Machine-learning estimates, not calculations

Crystal	Space group	System	Theory	Remark	Result
alpha-Al2O3	R-3c	Sn on Al's site next to interstitial Ni	ML-predicted HSE06	shallow levels aren't counted	E(+1/+2) - E_VBM 3.44 eV
monoclinic HfO2	-	(C_{i}–In_{Hf}) defect complex	ML-estimated HSE06	shallow levels aren't counted	E(-4/-3) - E_VBM 5.52 eV
Si	-	(Cr_{i}–Te_{Si}) defect complex	estimated HSE06	shallow levels aren't counted	E(+1/+2) - E_VBM 0.47 eV
bixbyite Y2O3	-	(N_{i}–Sn_{Y}) defect complex	surrogate HSE06	shallow levels aren't counted	E(-3/-2) - E_VBM 4.66 eV
InGaZnO4	P2/m, no. 10	(Cr_{i}–Ge_{In}) defect complex, chemically ordered alloy	ML-HSE06	shallow levels aren't counted	E(+2/+3) - E_VBM 1.66 eV
beta-Si3N4	P63/m	Y on Si's site next to interstitial O	ML-estimated HSE06	shallow levels aren't counted	E(-1/0) - E_VBM 1.04 eV
4H-SiC	-	(Zn_{C}–Al_{C}) defect complex	surrogate HSE06	shallow levels aren't counted	E(+1/+2) - E_VBM 0.28 eV
GaP	-	(Be_{i}–N_{P}) defect complex	ML-HSE06	shallow levels aren't counted	E(0/+2) - E_VBM 1.05 eV
antiferrodistortive SrTiO3	-	(Va_{Ti}–Zn_{Ti}) defect complex	estimated HSE06	shallow levels aren't counted	E(-6/-2) - E_VBM 1.4 eV
zircon-type HfSiO4	-	(Sc_{Si}–Fe_{Si}) defect complex	ML-HSE06	shallow levels aren't counted	E(-2/-1) - E_VBM 2.24 eV
HfZrO4	Pc	Ge on Hf's site next to P on Zr's site, an ordered alloy	ML-estimated HSE06	shallow levels aren't counted	E(+1/+2) - E_VBM 0.65 eV
beta-Ga2O3	C2/m, no. 12	(Li_{i}–Ta_{Ga}) defect complex	ML-predicted HSE06	shallow levels aren't counted	E(+1/+2) - E_VBM 3.38 eV